Properties predicted by machine learning for possibly hypothetical materials.

We ran ML-r2SCAN with hybrid band edges on the a-La$_{0.7}$Ga$_{0.3}$O$_{1.5}$/gallium arsenide insulator-semiconductor interface (remark: a learned potential made the glass; this method failed a lab check) and found that its conduction-edge offset (La$_{0.7}$Ga$_{0.3}$O$_{1.5}$ relative to GaAs) is 1.7 eV.

When Sc$_{3}$BeInS$_{7}$ (P6$_{3}$, No. 173) is calculated with ML-r²SCAN (remark: without LO-TO splitting), the maximum zone-center phonon frequency (no LO-TO splitting) is 521 cm⁻¹.

When amorphous Hf56Ta32Al12 oxide is calculated with ML-r2SCAN+rVV10 (remark: a learned potential made the glass), the E-modulus is 131 GPa.

We ran ML-r²SCAN on pentatungsten trisilicide on top of silicon(110) and found that its interface energy E$_{int}$ is 1.4 J m⁻².

When an isolated Pd solute atom in bcc Cr is calculated with ML-r²SCAN, the heat of solution ΔH$_{sol}$ from the pure element is 0.5 eV.

We ran ML-HSE06+SOC on MgS0.4375Te0.5625/Hg0.3125Zn0.6875Se0.375Te0.625 on Zn0.3125Cd0.6875S(001) (remark: this method failed a lab check) and found that its conduction-band offset (Hg$_{0.3125}$Zn$_{0.6875}$Se$_{0.375}$Te$_{0.625}$ minus MgS$_{0.4375}$Te$_{0.5625}$) is -0.7 eV.

We ran ML-r2SCAN with HSE06 band edges on ScPd$_{3}$ on top of SiGe(100) (remark: this method failed a lab check) and found that its Schottky barrier to the conduction band is 0.6 eV.

When Cl incorporated on the O sublattice (Cl$_\text{O}$) in La$_{2}$Zr$_{2}$O$_{7}$ (C2/m, No. 12) is calculated with ML-HSE06 (remark: further charges may be stable), the ε(+1/0) − E$_{v}$ is 4.9 eV.

We ran ML-HSE06 on Pr$_{3}$MoO$_{7}$ (P2$_{1}$2$_{1}$2$_{1}$, No. 19) and found that its high-frequency relative permittivity is 4.5.

We ran ML-HSE06+SOC on In0.5Al0.0625Ga0.4375As/In0.375Al0.625As0.6875Sb0.3125 on In0.5625Al0.4375As(001) (remark: this method failed a lab check) and found that its conduction-band offset (In$_{0.375}$Al$_{0.625}$As$_{0.6875}$Sb$_{0.3125}$ minus In$_{0.5}$Al$_{0.0625}$Ga$_{0.4375}$As) is 0.7 eV.

When VRh3Zn2 (P4/mmm) is calculated with ML-r²SCAN, the plasma frequency is 3.5 eV.

When the (111) surface of Fe4Ga4B (P4/mcc) is calculated with ML-r²SCAN, the electron work function is 4.5 eV.

When the silver gallium telluride (101) [I-42d]/aluminum arsenide (110) [F-43m] interface is calculated with ML-r2SCAN+rVV10 with HSE06 band edges, the valence-band offset (AgGaTe$_{2}$ minus AlAs) is 0.5 eV.

We ran ML-r²SCAN on BaY$_{2}$MgO$_{5}$(013) surface (Immm, No. 71) and found that its VBM depth below vacuum is 5.0 eV.

We ran ML-r²SCAN on NaLaS$_{2}$(001) surface (I4$_{1}$/amd, No. 141) (from the bulk band edges) and found that its VBM depth below vacuum is 5.1 eV.

We ran ML-GGA-PBEsol on Rh$_{3}$Ge$_{4}$(10-11) surface (R-3m, No. 166) and found that its E$_{surf}$ is 1.1 J m⁻².

When In0.125Ga0.875As0.625Sb0.375/In0.4375Al0.5625As on InP(110) is calculated with ML-HSE06+SOC (remark: this method failed a lab check), the conduction-band offset (In$_{0.4375}$Al$_{0.5625}$As minus In$_{0.125}$Ga$_{0.875}$As$_{0.625}$Sb$_{0.375}$) is 0.3 eV.

When Tl$_{2}$SeSCl$_{2}$ (Imm2, No. 44) is calculated with ML-r2SCAN+rVV10, the hole effective mass m$_{h}$* is 0.9 m₀.

We ran ML-r²SCAN on the Rh host with Tl solute at T = 850 K and found that its intergranular segregation free energy is -0.8 eV.

We ran ML-r²SCAN on ZrMg$_{6}$Ge(201) surface (Pm-3, No. 200) and found that its electron work function is 3.7 eV.

When TiTcRhGe (F-43m, No. 216) is calculated with ML-r²SCAN, the mean κ$_{lat}$ at room temperature with no phonon–isotope scattering (r2SCAN phonon BTE) is 22 W m-1 K-1.

We ran ML-r2SCAN+D4 on HfW$_{7}$Se$_{8}$S$_{8}$(0001) surface (P3m1, No. 156) and found that its E$_{surf}$ is 0.1 J m⁻².

We ran ML-r2SCAN+rVV10 on Fm-3m VN(100) on P63mc BeO(10-10) (remark: this method failed a lab check) and found that its work of separation is 0.8 J m⁻².

When amorphous Si$_{0.58}$Y$_{0.28}$Al$_{0.14}$O$_{x}$ is calculated with ML-r2SCAN+rVV10 (remark: a learned potential made the glass), the formation energy is -3.3 eV per atom.

We ran an ML model of the study of a defect (r2SCAN, against HSE06's band edges) on an interstitial Br atom (Br$_\text{i}$) in BeCdGe$_{2}$As$_{4}$ (I-4, No. 82) (remark: further charges may be stable) and found that its defect formation energy (DFE) with E$_{F}$ at the center of the band gap, under defect-favoring growth conditions is 3.6 eV.

When MgZnBeO$_{3}$ (Pmn2$_{1}$, No. 31) is calculated with ML-HSE06, the estimated VBM–CBM gap is 4.7 eV.

When ordered Mg$_{1.5}$Cd$_{0.5}$Al$_{2}$O$_{5}$ (Pca2$_{1}$, No. 29) is calculated with ML-r²SCAN (remark: without LO-TO splitting), the maximum zone-center phonon frequency (no LO-TO splitting) is 877 cm⁻¹.

When Gd3Si5 on β-Ga2O3(001) is calculated with ML-r²SCAN, the interface energy E$_{int}$ is -2.1 J m⁻².

We ran ML-r2SCAN+rVV10 on the ML zirconium diselenide/zinc(10-10) interface and found that its work of separation without relaxation is 0.5 J m⁻².

We ran ML-r2SCAN with HSE06's shift on amorphous Ta$_{0.39}$Hf$_{0.28}$Al$_{0.18}$Nb$_{0.15}$O$_{x}$ (remark: a learned potential made the glass; this method failed a lab check) and found that its estimated Tauc band gap is 4.5 eV.

We ran ML-r2SCAN, quasi-harmonic to first order on Zr$_{3}$Sc$_{4}$Pt$_{4}$ (Immm, No. 71) and found that its direction-averaged linear expansion coefficient α$_{L}$(300 K) computed with the r2SCAN functional is 9 ppm/K.

We ran ML-r2SCAN+rVV10 with HSE06 band edges on P41212 TeO2(101) on F-43m ZnTe(110), fit 3 and found that its valence-band offset (TeO$_{2}$ minus ZnTe) is -2.3 eV.